Surrogate-model predictions for known or invented materials.

When Sr(OH)2 (strontium dihydroxide) in Pnma, orthorhombic is calculated with ML-r2SCAN+U, the hole eff. mass is 3.6 m0.
When MnFeF6 in Pmma is calculated with ML-r2SCAN+U, the hole eff. mass is 2.32 m0.
We ran ML-r²SCAN on BiMgSiS4 in P4/nnc and found that its κL (avg., isotopically pure, 300 K, r2SCAN-BTE) is 3.4 W m-1 K-1.
We ran ML-r²SCAN on Sn2La4O in P21/m, monoclinic and found that its B0 is 46.3 GPa.
We ran ML-r2SCAN+rVV10 on the (001) facet of AuCa2Cs3F12 in P-1, triclinic and found that its E_surf is 0.34 J m⁻².
We ran ML-r2SCAN+rVV10 on amorphous Al32Se68 (remark: a learned potential made the glass) and found that its mass density is 3.90 g/cm³.
We ran ML-r²SCAN on a stack with a mixed oxide of vanadium (75%) and boron (25%) between amorphous SiO2 and amorphous HfO2 (remark: a learned potential made the glass; this method failed a lab check; the HfO2 is largely crystalline) and found that its threshold voltage shift ΔVth is -0.206 V.
We ran ML-r²SCAN on the (10-14) facet of CoSBN in R3m, rhombohedral and found that its valence band maximum below the vacuum level is 5.17 eV.
We ran ML-r2SCAN+rVV10 with HSE06 band edges on the CoSi2(111)/WSe2 monolayer contact (remark: this method failed a lab check) and found that its Schottky barrier to the conduction band is 1.49 eV.
When Pt9Sn12Ni3Cu3Zn in P-421m, tetragonal is calculated with ML-r²SCAN, the intrinsic resistivity at 300 K is 15.2 micro-ohm cm.
When the (001) surface of Li2YScS4 in P4/mbm is calculated with an ML model of the study of adsorption in HSE06+D4 (starting from r2SCAN+rVV10's structures), the energy of adsorption of CO from the D4-corrected HSE06 hybrid functional is -0.50 eV.
We ran ML-r²SCAN on glassy 50.4Al2O3·37.4SiO2·12.2Y2O3 (remark: a learned potential made the glass) and found that its energy of formation (E_form) is -3.18 eV per atom.
When Y4SiGeS2 in P21/c is calculated with ML-HSE06, the predicted Eg is 0.00 eV.
We ran ML-r2SCAN+rVV10 on VNb2TaSe8 in R3m, rhombohedral and found that its shear modulus is 26.5 GPa.
We ran ML-r²SCAN on FeNbTi6Ta3Te10 in P-42m, tetragonal (remark: without LO-TO splitting) and found that its highest-frequency Γ mode without LO–TO splitting is 293 1/cm.
We ran ML-r²SCAN on amorphous Ta41Si35Y24 oxynitride with 23% N (remark: a learned potential made the glass) and found that its energy of formation (E_form) is -2.65 eV per atom.
When Ni14WMg in P4/mmm, tetragonal is calculated with ML-r²SCAN, the B0 is 208 GPa.
We ran ML-r2SCAN with HSE06 band edges on TiZn3 on BeTe(001) (remark: this method failed a lab check) and found that its Schottky barrier to the conduction band is 1.80 eV.
We ran ML-r2SCAN+rVV10 with HSE06 band edges on hexagonal Co(0001)/In2Si2O7(010) (remark: this method failed a lab check) and found that its Schottky barrier to the conduction band is 1.18 eV.
We ran ML-r2SCAN+rVV10 on FrLiPbSeS in C2/m (at 300 K) and found that its monoisotopic lattice thermal conductivity is 0.72 W m-1 K-1.
When GaRh3Os12 in Pmmm, orthorhombic is calculated with ML-r²SCAN, the ωp is 4.79 eV.
We ran ML-r2SCAN+rVV10 on MnK2SiTe4 in I-42m, tetragonal and found that its hole eff. mass is 1.20 m0.
When CrGeNbO6 in P42nm, tetragonal is calculated with ML-HSE06, the predicted Eg is 3.44 eV.
When substitutional silicon on the gallium site in GaN (gallium mononitride) in F-43m, cubic (in the growth that favours it most) is calculated with ML-r2SCAN with HSE06 band edges (remark: further charges may be stable), the defect formation energy E^f for a mid-gap Fermi level is -0.61 eV.